Predictions of a model fitted to DFT for materials that may not exist (not simulated directly)

tetragonal Al₄Pt₃RuHg₂ in P4̄m2
functional: ML-DFT-r2SCAN
estimated band gap: 0.00 eV